Output of a DFT surrogate for real and hypothetical materials:

When the (20-1) surface of La<sub>4</sub>Sb<sub>2</sub>PN<sub>2</sub> [C2/m] is calculated with ML-BEEF-vdW, on RPBE's structures, the adsorption energy ΔE_H calculated with the BEEF-vdW functional is -0.43 eV.
We ran ML-r2SCAN on Ti<sub>4</sub>Be<sub>5</sub>Si<sub>3</sub> [Pmn2<sub>1</sub>] and found that its incompressibility is 147 GPa.
We ran ML-r2SCAN on the (001) surface of NaBi3O4At2 [Amm2] and found that its ionization potential is 5.84 eV.
When La<sub>3</sub>Pt [Cmcm] is calculated with ML-r2SCAN, the plasma energy ħω_p is 2.58 eV.